Learned estimates of DFT results for possibly hypothetical materials

At the ML-r²SCAN level, a neutral Cr vacancy in Cr2GaC (P63/mmc) (Cr-rich) shows a formation enthalpy of 2.07 eV.
At the ML-r²SCAN level, non-crystalline Si₀.₅₁Mg₀.₁₉Ta₀.₁₆Ti₀.₁₄Ox (remark: a learned potential made the glass) shows a formation energy per atom of -2.95 eV/atom.
According to ML-r²SCAN+rVV10, non-crystalline In–Te–Se (46 at.% In, 33 at.% Te and 21 at.% Se) (remark: a learned potential made the glass) has a Young modulus of 32.1 GPa.
At the ML-r²SCAN level, ordered ZnTe₀.₇₅S₀.₂₅ (R3m, rhombohedral) (remark: without LO-TO splitting) shows a maximum zone-center phonon frequency (no LO-TO splitting) of 287 cm^-1.